ML-r2SCAN+U+rVV10 predicts that YH4MnBr3 in C2/c, no. 15 has a minimum lattice thermal conductivity of 0.500 W/(m·K). ML-r2SCAN gives Y3Zn2PdPt3 in C2/m, no. 12 (remark: probably metallic, and in good metals electrons carry most of the heat) a minimum lattice thermal conductivity of 0.584 W/(m·K). ML-r2SCAN+rVV10 gives C4H3RuAt2N2 in P21/c a minimum lattice thermal conductivity of 0.431 W/(m·K). ML-r2SCAN gives Zn2GdIrO6 in Pna21, no. 33 a minimum lattice thermal conductivity of 1.15 W/(m·K). ML-r2SCAN+U predicts that NiPoTeO6 in P42nm, no. 102 has a minimum lattice thermal conductivity of 1.23 W/(m·K). ML-r2SCAN gives LuSc6Ti6CrB5 in Cm, no. 8 (remark: probably metallic, and in good metals electrons carry most of the heat) a minimum lattice thermal conductivity of 1.19 W/(m·K). ML-r2SCAN gives Ti3Ag2Ir3Pt3Rh in Pmmm, no. 47 (remark: probably metallic, and in good metals electrons carry most of the heat) a minimum lattice thermal conductivity of 0.94 W/(m·K). ML-r2SCAN gives ScLaSb in F-43m, no. 216 (remark: probably metallic, and in good metals electrons carry most of the heat) a minimum lattice thermal conductivity of 0.487 W/(m·K). ML-r2SCAN gives ZrFe6Zn6 in Immm (remark: probably metallic, and in good metals electrons carry most of the heat) a minimum lattice thermal conductivity of 1.05 W/(m·K). ML-r2SCAN predicts that Sr2YMnCu2SiGe2 in P3m1, no. 156 (remark: probably metallic, and in good metals electrons carry most of the heat) has a minimum lattice thermal conductivity of 0.709 W/(m·K). ML-r2SCAN predicts that Ta2Co3Al in P63/mmc, no. 194 (remark: probably metallic, and in good metals electrons carry most of the heat) has a minimum lattice thermal conductivity of 1.06 W/(m·K). ML-r2SCAN gives Eu2Pt2O7 pyrochlore a minimum lattice thermal conductivity of 1.21 W/(m·K). ML-r2SCAN predicts that La3Cu4As4 in P-3m1, no. 164 (remark: probably metallic, and in good metals electrons carry most of the heat) has a minimum lattice thermal conductivity of 0.714 W/(m·K). ML-r2SCAN predicts that CrSn8Sb6P3 in R-3m, no. 166 (remark: probably metallic, and in good metals electrons carry most of the heat) has a minimum lattice thermal conductivity of 0.492 W/(m·K). ML-r2SCAN gives RbSeO2F in P21/m a minimum lattice thermal conductivity of 0.490 W/(m·K). ML-r2SCAN+rVV10 predicts that Ho2Ge3P15 in R-3m, no. 166 (remark: probably metallic, and in good metals electrons carry most of the heat) has a minimum lattice thermal conductivity of 0.87 W/(m·K). ML-r2SCAN gives SrB2SnO6 in R-3, no. 148 a minimum lattice thermal conductivity of 1.42 W/(m·K). ML-r2SCAN predicts that Y2CoGa in P4/mmm, no. 123 (remark: probably metallic, and in good metals electrons carry most of the heat) has a minimum lattice thermal conductivity of 0.740 W/(m·K). ML-r2SCAN gives RuRh6Pd in P4/mmm, no. 123 (remark: probably metallic, and in good metals electrons carry most of the heat) a minimum lattice thermal conductivity of 1.29 W/(m·K). ML-r2SCAN predicts that Sr3NiGe2O8 in P-3m1, no. 164 has a minimum lattice thermal conductivity of 1.20 W/(m·K). ML-r2SCAN predicts that Sr3Mg3Zn5Ga4Ag14Au6 in I4/mmm (remark: probably metallic, and in good metals electrons carry most of the heat) has a minimum lattice thermal conductivity of 0.531 W/(m·K). ML-r2SCAN+rVV10 gives Cs9Rb3MnBi6Pd in R-3, no. 148 a minimum lattice thermal conductivity of 0.200 W/(m·K). ML-r2SCAN predicts that NiAu3Al2 in P4/mmm (remark: probably metallic, and in good metals electrons carry most of the heat) has a minimum lattice thermal conductivity of 0.626 W/(m·K). ML-r2SCAN predicts that DyPtMg in Pnma (remark: probably metallic, and in good metals electrons carry most of the heat) has a minimum lattice thermal conductivity of 0.527 W/(m·K). ML-r2SCAN gives Hf3Mo2Au in P4/mmm, no. 123 (remark: probably metallic, and in good metals electrons carry most of the heat) a minimum lattice thermal conductivity of 0.614 W/(m·K). ML-r2SCAN gives Sr3Zr7Cu7Rh8 in R-3m, no. 166 (remark: probably metallic, and in good metals electrons carry most of the heat) a minimum lattice thermal conductivity of 0.681 W/(m·K). ML-r2SCAN gives Yb3AuC2 in P63/mmc (remark: probably metallic, and in good metals electrons carry most of the heat) a minimum lattice thermal conductivity of 0.551 W/(m·K). ML-r2SCAN predicts that Ta3Ni2PdAl3 in P-62m (remark: probably metallic, and in good metals electrons carry most of the heat) has a minimum lattice thermal conductivity of 1.04 W/(m·K). ML-r2SCAN gives Sc4Ru3Al in R-3m, no. 166 (remark: probably metallic, and in good metals electrons carry most of the heat) a minimum lattice thermal conductivity of 0.98 W/(m·K). ML-r2SCAN gives La2MoPt4Si3 in P-4m2, no. 115 (remark: probably metallic, and in good metals electrons carry most of the heat) a minimum lattice thermal conductivity of 0.708 W/(m·K). ML-r2SCAN predicts that BaAl5 in P6/mmm (remark: probably metallic, and in good metals electrons carry most of the heat) has a minimum lattice thermal conductivity of 0.84 W/(m·K). ML-r2SCAN predicts that TbMnSi in Pnma, no. 62 (remark: probably metallic, and in good metals electrons carry most of the heat) has a minimum lattice thermal conductivity of 0.812 W/(m·K).